the 1L-WSe2/amorphous Sc0.6Al0.4O0.91N0.39 interface was studied in ML-r2SCAN with hybrid band edges (remark: a learned potential made the glass; this method failed a lab check), where its CBO (Sc0.6Al0.4O0.91N0.39 − WSe2) equals 1.71 eV.
amorphous Hf0.9Si0.1O1.45N0.36 on SiGe was studied in ML-r2SCAN with hybrid band edges (remark: a learned potential made the glass; this method failed a lab check), where its CBO (Hf0.9Si0.1O1.45N0.36 − SiGe) equals 1.71 eV.
the 4H-SiC/amorphous Si0.7Nd0.3O1.85 interface was studied in ML-r2SCAN with hybrid band edges (remark: a learned potential made the glass; this method failed a lab check; 4f levels left out), where its CBO (Si0.7Nd0.3O1.85 − 4H-SiC) equals 2.15 eV.
the 4H-SiC/amorphous Zn0.9La0.1O1.05 interface was studied in ML-r2SCAN with hybrid band edges (remark: a learned potential made the glass; this method failed a lab check), where its CBO (Zn0.9La0.1O1.05 − 4H-SiC) equals -1.69 eV.
amorphous Ta0.7Si0.3O2.35 on GaN was studied in ML-r2SCAN with hybrid band edges (remark: a learned potential made the glass; this method failed a lab check), where its CBO (Ta0.7Si0.3O2.35 − GaN) equals 1.56 eV.
the 4H-SiC/amorphous Ge0.9Nd0.1O1.95 interface was studied in ML-r2SCAN with hybrid band edges (remark: a learned potential made the glass; this method failed a lab check; 4f levels left out), where its CBO (Ge0.9Nd0.1O1.95 − 4H-SiC) equals 0.06 eV.
the gallium nitride/amorphous Sc0.8Zr0.2O1.7 interface was studied in ML-r2SCAN with hybrid band edges (remark: a learned potential made the glass; this method failed a lab check), where its CBO (Sc0.8Zr0.2O1.7 − GaN) equals 1.66 eV.
Within ML-r2SCAN with hybrid band edges, the gallium nitride/amorphous Zr0.8Ti0.2O2 interface (remark: a learned potential made the glass; this method failed a lab check) is found to have a CBO (Zr0.8Ti0.2O2 − GaN) of 1.08 eV.
amorphous Si1O1.45N0.36 on monolayer MoTe2 was studied in ML-r2SCAN with hybrid band edges (remark: a learned potential made the glass; this method failed a lab check), where its CBO (Si1O1.45N0.36 − MoTe2) equals 2.18 eV.
the 4H-SiC/amorphous Hf0.6Zn0.4O0.97N0.42 interface was studied in ML-r2SCAN with hybrid band edges (remark: a learned potential made the glass; this method failed a lab check), where its CBO (Hf0.6Zn0.4O0.97N0.42 − 4H-SiC) equals -0.17 eV.
Within ML-r2SCAN with hybrid band edges, the gallium nitride/amorphous Si0.8Mg0.2O1.8 interface (remark: a learned potential made the glass; this method failed a lab check) is found to have a CBO (Si0.8Mg0.2O1.8 − GaN) of 3.75 eV.
the gallium nitride/amorphous Ti0.8Zr0.2O2 interface was studied in ML-r2SCAN with hybrid band edges (remark: a learned potential made the glass; this method failed a lab check), where its CBO (Ti0.8Zr0.2O2 − GaN) equals 0.67 eV.
Within ML-r2SCAN with hybrid band edges, the gallium nitride/amorphous Ti0.8Sm0.2O1.9 interface (remark: a learned potential made the glass; this method failed a lab check; 4f levels left out) is found to have a CBO (Ti0.8Sm0.2O1.9 − GaN) of 0.76 eV.
Within ML-r2SCAN with hybrid band edges, after melting in r2SCAN, the silicon/amorphous Nd0.6B0.4O0.91N0.39 interface (remark: this method failed a lab check; 4f levels left out) is found to have a CBO (Nd0.6B0.4O0.91N0.39 − Si) of 1.68 eV.
the 4H-SiC/amorphous La0.7Ti0.3O1.8 interface was studied in ML-r2SCAN with hybrid band edges (remark: a learned potential made the glass; this method failed a lab check), where its CBO (La0.7Ti0.3O1.8 − 4H-SiC) equals 0.28 eV.
the Ga2AsP/amorphous La0.6Zn0.4O0.79N0.34 interface was studied in ML-r2SCAN with hybrid band edges (remark: a learned potential made the glass; this method failed a lab check), where its CBO (La0.6Zn0.4O0.79N0.34 − Ga2AsP) equals 0.47 eV.
the gallium nitride/amorphous yttrium scandate interface was studied in ML-r2SCAN with hybrid band edges (remark: a learned potential made the glass; this method failed a lab check), where its CBO (YScO3 − GaN) equals 1.53 eV.
Within ML-r2SCAN with hybrid band edges, the gallium nitride/amorphous Al0.5Ge0.5O1.07N0.46 interface (remark: a learned potential made the glass; this method failed a lab check) is found to have a CBO (Al0.5Ge0.5O1.07N0.46 − GaN) of 1.38 eV.
the 1L-WSe2/amorphous Y0.5Zr0.5O1.5N0.17 interface was studied in ML-r2SCAN with hybrid band edges (remark: a learned potential made the glass; this method failed a lab check), where its CBO (Y0.5Zr0.5O1.5N0.17 − WSe2) equals 2.15 eV.
Within ML-r2SCAN with hybrid band edges, amorphous Ga0.7Si0.3O1.65 on Ge (remark: a learned potential made the glass; this method failed a lab check) is found to have a CBO (Ga0.7Si0.3O1.65 − Ge) of 1.28 eV.
Within ML-r2SCAN with hybrid band edges, the 1L-MoS2/amorphous Pr0.7Ta0.3O1.8 interface (remark: a learned potential made the glass; this method failed a lab check; 4f levels left out) is found to have a CBO (Pr0.7Ta0.3O1.8 − MoS2) of 3.33 eV.
Within ML-r2SCAN with hybrid band edges, amorphous Ca2Ta2O7 on SiGe (remark: a learned potential made the glass; this method failed a lab check) is found to have a CBO (Ca2Ta2O7 − SiGe) of 1.78 eV.
amorphous Dy0.8Y0.2O1.5 on 4H-SiC was studied in ML-r2SCAN with hybrid band edges (remark: a learned potential made the glass; this method failed a lab check; 4f levels left out), where its CBO (Dy0.8Y0.2O1.5 − 4H-SiC) equals -0.24 eV.
the 1L-MoS2/amorphous Ti0.9Sn0.1O2 interface was studied in ML-r2SCAN with hybrid band edges (remark: a learned potential made the glass; this method failed a lab check), where its CBO (Ti0.9Sn0.1O2 − MoS2) equals 0.41 eV.